Estimates for ideal, clean interfaces

When bcc Na(111) grown on fcc Pd(110) is calculated with ML-predicted r2SCAN+rVV10, the work per unit area to separate the interface into two free surfaces is 2.2 J m⁻².